Values estimated by a neural network for materials that may not exist.

* Ca5MgTe6 in C2/m, La on Mg's site: ML-HSE (remark: further charges may be stable) acceptor level (0/-) above E_v 2.44 eV
* amorphous Ga0.13Ge0.35As0.09S0.43: an ML model of a learned potential mass per unit volume 3.81 g/cm^3
* rhombohedral Cs2B12Br12(0001) surface in R-3, no. 148: ML-r2SCAN+rVV10 E_vac − E_VBM 6.21 eV
* Ag3TaSe2S2 in C2: ML-r2SCANh (remark: without LO-TO splitting) highest-frequency Γ mode without LO–TO splitting 399 cm⁻¹
* Al(001) on Ta-ended Ta2B(001) (CuAl2 structure): ML-r2SCAN+rVV10 (remark: this method failed a lab check) interfacial work of separation 4.00 J/m²
* NbB2/CdSe(000-1): ML-r²SCAN interfacial energy 0.74 J/m²
* SrPd(PO4)2 in C2/c: ML-r²SCAN estimated bandgap energy 1.40 eV
* amorphous Mg0.47Si0.38Al0.08Ti0.07O1.49: ML-r²SCAN (remark: a learned potential made the glass) estimated band gap E_g including band-tail states 3.46 eV